compound; space group; theory; isochoric specific heat at 298 K [J/(g K)]
Mn-Co-Al compound MnCo3Al4; P4/mmm, No. 123; ML-r²SCAN; 0.506
CaH2O10V2; C2/c, No. 15; ML-r²SCAN; 0.805
Ti3CS; Cmcm, No. 63; ML-r²SCAN; 0.531
SrH2 (strontium dihydride); Pnma, No. 62; ML-r²SCAN; 0.471
FeSbO3; P1, No. 1; ML-r2SCAN+U; 0.436
Ti9In4Pd; F222; ML-r²SCAN; 0.328
BiCaBaSbO6; P222, No. 16; ML-r²SCAN; 0.342
lithium vanadium fluoride (Li3VF7); P1, No. 1; ML-r2SCAN+rVV10; 1.06